Surrogate-model predictions for real and hypothetical materials (not calculations).

Formula & Symmetry & System & Theory & Adsorption energy of H2O calculated with the r²SCAN functional [eV] \\
\hline
Sc11Mg9Co4 & Cmmm & (131) surface & ML-DFT-r2SCAN & -1.03 \\